Wherever a method is named below, the value is a machine-learned estimate of what it would give, not a calculation or measurement. Some random noise has been added.

The ML-predicted r2SCAN prediction for the separation energy per unit area (after relaxation, impurity kept on the side that minimizes the energy) of Bi(0001) deposited over an amount of Cl equivalent to 1 ML on BaO-ended BaTiO3(001) (cubic perovskite structure) (remark: not checked against measurements) is 0.8 J/m2.
Result for Cr(110) on Zr-ended SrZrO3(101) (orthorhombic perovskite structure) with Cr at a coverage of 0.58 ML trapped beneath the film (remark: not checked against measurements), ML-predicted r2SCAN level, interfacial work of separation (both surfaces relaxed, impurity retained by the one that binds it more strongly): 2.1 J/m².
At the ML-predicted r2SCAN level, the relaxed work of separation (impurity left on the energetically preferred surface) for the Cr(110)/HfO2(-111) (baddeleyite structure) interface with Cl at 9.2 atoms per nm² (remark: not checked against measurements) is about 0.03 J/m².
For the interface between Al3Sc(111) and rutile-type MgF2(110) containing 6.7e14 atoms/cm² of N (remark: this method failed a lab check: a work of adhesion's change between two substrates), the relaxed adhesion energy (work per area to split the interface, minimized over which surface keeps the impurity) expected from ML-predicted r2SCAN+rVV10 is 1.1 J/m2.
Checked the ML-predicted r2SCAN+rVV10 work of adhesion (energy per area to part the interface into relaxed surfaces, leaving the impurity where the energy is lower) for the In(101)/rock salt-type TiN(110) stack with Cl at a dose of 1.3e15 cm^-2 between the layers (remark: this method has passed no lab check, and failed one on pairs that react) and got 1.3 J/m2.
The relaxed separation energy per unit area that ML-predicted r2SCAN assigns to Ag(001) on CaF2(111) (fluorite structure) with F at an areal density of 13.5 nm^-2 where the two meet (remark: not checked against measurements) is about 0.36 J/m2.
ML-predicted r2SCAN relaxed separation energy per unit area for Mo(110) deposited over 13.8 F atoms per square nanometre on V-ended V3Si(001) (A15 structure) (remark: not checked against measurements): about 0.6 J/m².
The work of separation (relaxed, with the impurity staying on whichever surface gives the lower energy) obtained with ML-predicted r2SCAN for the interface between Ni(111) and Y2SiO5(-111) (X2 oxyorthosilicate structure) containing 7.9 Cl atoms per square nanometre (remark: not checked against measurements) is about 0.3 J/m².
Density functional theory with ML-predicted r2SCAN+rVV10 puts the relaxed separation work for Pt(111) on rutile-type TiO2(110) with 7.8e14 atoms/cm² of P where the two meet (remark: this method failed a lab check: a work of adhesion's change between two substrates) at 1.12 J/m².
In the case of W(110) deposited over 3.4 H atoms per square nanometre on Nb2O5(110) (B-type pentoxide structure) (remark: this method failed a lab check: a work of adhesion's change between two substrates), the interfacial work of separation from ML-predicted r2SCAN+rVV10 is 1.57 J/m2.
ML-predicted r2SCAN+rVV10 puts the relaxed separation energy per unit area for calcium hexaboride-type YB6(111) coated with Ag(111), with an amount of P equivalent to 3/4 ML at the boundary (remark: this method has passed no lab check, and failed one on pairs that react) at 1.05 J/m².
Method: ML-predicted r2SCAN+rVV10; property: relaxed interfacial work of separation; structure: Ag(001) on Ti-ended Ti5Si3(0001) (Mn5Si3 structure) with C at a coverage of 1.00 ML where the two meet (remark: this method has passed no lab check, and failed one on pairs that react); value: 1.2 J/m².
Using ML-predicted r2SCAN, we find that the work of separation after relaxation for In(101) on rutile-type MgF2(110) with B at 0.91 monolayer coverage where the two meet (remark: not checked against measurements) is about 0.3 J/m2.
The ML-predicted r2SCAN+rVV10 relaxed work of separation (impurity left on the energetically preferred surface) for the Mo(110)/V-ended A15-type V3Si(001) stack with B at 8.0 atoms per nm² between the layers (remark: this method has passed no lab check, and failed one on pairs that react) is about 5.3 J/m2.
For the Sr(111)/Al-ended Ti2AlC(0001) (211 MAX structure) stack with 1.43 ML of S between the layers (remark: this method has passed no lab check, and failed one on pairs that react), ML-predicted r2SCAN+rVV10 gives the relaxed interfacial work of separation as about 0.72 J/m².
At the ML-predicted r2SCAN level, the interfacial work of separation (both surfaces relaxed, impurity retained by the one that binds it more strongly) for a film of Sb(0001) on W2B(101) (CuAl2 structure) with 11.8 atoms/nm² of F at the interface (remark: not checked against measurements) is 0.0 J/m².
With the ML-predicted r2SCAN+rVV10 functional, the work of separation after relaxation for an overlayer of Au(111) on B-ended CuAl2-type W2B(001) with 7.6e14 Cr atoms per square centimetre at the buried interface (remark: this method has passed no lab check, and failed one on pairs that react) works out to 3.4 J/m².
